This document contains no calculations or measurements, only machine-learned estimates of what each named method would give. Some random noise has been added.

ML-predicted r2SCAN predicts the relaxed adhesion energy (work per area to split the interface, minimized over which surface keeps the impurity) for Nb(110) bonded to Ta2C(0001) (anti-CdI2 structure) with H at an areal density of 11.4 nm^-2 in between (remark: not checked against measurements) to be about 3.8 J/m².
For a system consisting of the F interstitial at the buried interface of amorphous Tm0.7Al0.3O0.91N0.39-covered SiGe3(001) (remark: an idealized interface; a learned potential made the glass), the ML-predicted r2SCAN segregation energy (dopant energy at the best interface site minus that inside the semiconductor) is about -1.9 eV.
The short answer is that the ML-predicted HSE06 pair binding strength (energy by which the neutral pair lies below its separate neutral constituents) for a substitutional N atom immediately neighbouring Zn occupying one Si site in Si is about 2.16 eV.
Q: What is the ML-predicted HSE06 defect binding energy (pair and separate parts all uncharged, positive means bound) for a pair of adjacent defects in germanium comprising the La-on-Ge substitution and one Al atom in an interstitial position? A: 2.3 eV.
We report the ML-predicted r2SCAN interface segregation energy for an extra Ag atom between lattice sites in the interfacial region of Nb3Rh/Si(110) (remark: an idealized interface) as -2.0 eV.
For the 1NN complex of Hf at an interstitial site with substitutional Ru on the W site in WSe2 (P63/mmc), the pair binding energy (neutral charge states, negative if unbound) at the ML-predicted HSE06 level of theory is about 1.82 eV.
Result for one Ag atom in an interstitial position with substitutional Cu on the Cd site as its nearest neighbour in zinc-blende CdTe, ML-predicted HSE06 level, defect-pair binding energy (all species neutral, positive for attraction): 1.2 eV.
The ML-predicted r2SCAN functional places the separation energy per unit area (after relaxation, impurity kept on the side that minimizes the energy) for Cu(111) bonded to tugarinovite-type MoO2(010) with C at a coverage of 3/4 ML in between (remark: not checked against measurements) at 0.1 J/m2.
